Predictions of a model fitted to DFT for real and hypothetical materials:

According to ML-r2SCAN+rVV10, SrPa2S6 (space group P-31m) has a m_h of 1.76 m₀.
According to ML-hybrid DFT (HSE06), the Hf₄GeMo₆O₂₈ (120) surface (space group P-1, #2) (from the bulk band edges) has an ionization potential of 9.25 eV.
At the ML-DFT (r2SCAN) level, amorphous Sc₂O₃-doped TiO₂ (4.2 mol% Sc₂O₃) (remark: a learned potential made the glass) shows a static k value of 31.3.
At the ML-r2SCAN with HSE06 band edges level, a substitutional lithium impurity at the strontium site in strontium tantalum oxide (Sr₄Ta₂O₉) (space group P6₃/m, #176) (growth conditions giving the lowest defect formation energy) (remark: further charges may be stable) shows a formation energy ΔE_f with the Fermi level at the center of the bandgap of 0.36 eV.
At the ML-r2SCAN+rVV10 with HSE06 band edges level, the P2₁/c As₂Se₃(010)/Pnma GeSe(001) interface shows an E_v(film) - E_v(substrate) of -0.80 eV.
At the ML-DFT (r2SCAN) level, Dy₂Y₉Si₆Ni₃Rh₃ (space group C2/m, #12) shows a plasma frequency of 1.81 eV.
According to ML-hybrid DFT (HSE06), B on Sn's site in MgBeSn2As4 (space group I-4) (remark: further charges may be stable) has a transition level ε(0/−1) measured from the VBM of 0.02 eV.
At the ML-DFT (r2SCAN) level, the (0001) face of barium bismuth rhodium oxide (Ba₃BiRh₂O₉) (space group P-3m1, #164) shows an electron work function of 3.63 eV.